Surrogate-model predictions for real and hypothetical materials:

Q: What does ML-DFT (r2SCAN) give for La8CoIrAu2 (P2/m)?
A: The smallest eigenvalue of the unscreened plasma frequency tensor is 2.03 eV.

Q: What does ML-r2SCAN+rVV10 give for K8Ba3Ca4NiSb8 (#2)?
A: The highest lattice vibrational frequency is 219 cm⁻¹.

Q: What does ML-DFT (r2SCAN) give for BaZrF6 (R-3m)?
A: The cohesive energy with SOC is 5.77 eV/atom.

Task: estimate the ML-DFT (r2SCAN) result for Sr2Cu7Pt2 (#12).
Answer: quasi-static Q_LSPR (−ε_1/ε_2) at 633 nm 0.32

Q: What does ML-r2SCAN+rVV10 give for SnAsP2 (#123)?
A: The resistivity–mean free path product along the worst axis is 10.6 ×10⁻¹⁶ Ω m².

Q: What does ML-DFT (r2SCAN) give for ZrNbV2Ga2 (#99)?
A: The interband ε_2 averaged over 800–2500 nm is 37.0.

Task: estimate the ML-DFT (r2SCAN) result for ordered Zr0.5Ti0.5Ga (#123).
Answer: DOS at the Fermi level 0.555 per eV per atom

Q: What does ML-DFT (r2SCAN) give for Zr10Sc2ZnTe3 (#166)?
A: The cohesive energy (E_coh) is 5.03 eV/atom.

Q: What does ML-DFT (r2SCAN) give for the (10-11) surface of PdSnF6 (R-3)?
A: The predicted surface band gap is 1.65 eV.

Task: estimate the ML-DFT (r2SCAN) result for CaAu8Al4 (I4/mmm).
Answer: unscreened free-electron (Drude) plasma energy 5.58 eV

Q: What does ML-DFT (r2SCAN) give for MnPdPt2 (#123)?
A: The smallest eigenvalue of the unscreened plasma frequency tensor is 5.95 eV.

Q: What does ML-hybrid DFT (HSE06) give for the (0001) surface of BaPdWO6 (P312) (from the bulk band edges)?
A: The electron affinity is 1.55 eV.

Task: estimate the ML-DFT (r2SCAN) result for the (10-11) surface of SrZn2N2 (P-3m1) (from the bulk band edges).
Answer: electron affinity 1.95 eV

Task: estimate the ML-DFT (r2SCAN) result for TiNiPd4 (#65).
Answer: interconnect figure of merit ρλ 14.3 ×10⁻¹⁶ Ω m²

Task: estimate the ML-r2SCAN with HSE06 band edges result for LaPd3/Si (001), with Ga segregation (remark: this method failed a lab check).
Answer: barrier height Φ_Bp 0.58 eV

Q: What does ML-r2SCAN+rVV10 give for S3P (#215)?
A: The bandgap calculated with spin–orbit coupling (SOC) is 2.08 eV.